Approximate values: calculated results with some random noise added.

For the (-/2-) thermodynamic transition level above the valence band edge for the V_O-V_O complex in alpha-quartz germanium dioxide (P3121, No. 152) (remark: at or just beyond a band edge in HSE06), the approximate r²SCAN value is about 4.28 eV.
In approximate r2SCAN+rVV10 with HSE06 band edges, the VBO (MoS2 relative to WSSe) associated with WSSe/molybdenum disulfide bilayer (remark: this method failed a lab check: barrier for holes) is about -1.1 eV.
Our approximate r2SCAN+rVV10 with HSE06 band edges estimate of the CBO (ZrO2 relative to HfO2) for Fm-3m ZrO2(110) on Pbca HfO2(011) is about 0.03 eV.
If approximate r2SCAN+rVV10 with HSE06 band edges is used for Fm-3m Pd(100) on I23 Bi12GeO20(100) (remark: this method failed a lab check: a barrier's change between two metals on one substrate), the resulting barrier height ΦBp is 2.5 eV.
